A fitted model's guesses for real and hypothetical materials (not calculations)

ML-r2SCAN0 run on InBiP2O8 in P-31m finished: static dielectric constant = 15.2
ML-r2SCAN run on La8MgZn3O16 in P4/mcc finished: static dielectric constant = 29.2